Values estimated by a neural network for materials that may not exist (not simulated directly)

According to ML-r²SCAN with HSE06 band edges, In vacancy in ScCr7In16O40 (P-4) (remark: further charges may be stable) has a (0/-1) charge transition level above the VBM of 0.88 eV.

At the ML model of a dielectric-dependent hybrid+SOC level, the β-Al1.5In0.5O3/β-Al0.25In0.5Ga1.25O3 interface, pseudomorphic on β-AlGaO3(001) (remark: this method failed a lab check) shows a valence band offset Ev(β-Al1.5In0.5O3) − Ev(β-Al0.25In0.5Ga1.25O3) of -0.45 eV.